YRhIr<sub>2</sub>Ga<sub>4</sub> (space group R-3m, no. 166) was studied in ML-r2SCAN meta-GGA, where its 550 nm reflectance equals 50.7 %.

LaRhMnSn<sub>2</sub> (space group P2<sub>1</sub>/m, no. 11) was studied in ML-r2SCAN meta-GGA, where its 550 nm reflectance equals 46.8 %.

Within ML-r2SCAN meta-GGA, Rb<sub>2</sub>YbAs<sub>2</sub>O<sub>7</sub> (space group I4/mmm, no. 139) is found to have a 550 nm reflectance of 6.4 %.

La<sub>2</sub>YCu<sub>2</sub>Al<sub>7</sub> (space group R-3m, no. 166) was studied in ML-r2SCAN meta-GGA, where its 550 nm reflectance equals 62.2 %.

W<sub>7</sub>Ni<sub>6</sub> (space group R-3m, no. 166) was studied in ML-r2SCAN meta-GGA, where its 550 nm reflectance equals 59.7 %.

AuCuAl (space group P-62m, no. 189) was studied in ML-r2SCAN meta-GGA, where its 550 nm reflectance equals 63.7 %.

Sr<sub>2</sub>Zr<sub>4</sub>Fe<sub>17</sub> (space group P4/mmm, no. 123) was studied in ML-r2SCAN meta-GGA, where its 550 nm reflectance equals 54.1 %.

TiCrSi<sub>2</sub>Te<sub>2</sub> (space group P-31m, no. 162) was studied in ML-r2SCAN meta-GGA, where its 550 nm reflectance equals 44.6 %.

U2CrSe6 (space group C2/m) was studied in ML-r²SCAN+rVV10, where its 550 nm reflectance equals 32.3 %.

CaMn4Fe2Au6 (space group Pmmm) was studied in ML-r2SCAN meta-GGA, where its 550 nm reflectance equals 55.0 %.

Al3Zn3CoCuRh8 (space group P4/mmm, No. 123) was studied in ML-r2SCAN meta-GGA, where its 550 nm reflectance equals 56.1 %.

LaCaZnIn (space group F-43m) was studied in ML-r2SCAN meta-GGA, where its 550 nm reflectance equals 62.1 %.